Calculated results with some random noise added

* silicon, selenium-oxygen pair (Se_Si–O_i): approximate HSE (2+/1+) level relative to the valence band maximum 0.41 eV
* aluminum nitride, sulfur-titanium pair (SN–TiAl): approximate HSE (1+/0) level relative to the valence band maximum 3.49 eV
* gallium nitride, indium-lithium pair (InGa–LiGa): approximate HSE (0/1-) level relative to the valence band maximum 0.77 eV
* 4H-SiC (P63mc), Mg on Si's site next to a vacancy of C: approximate HSE (1-/2-) level relative to the valence band maximum 2.77 eV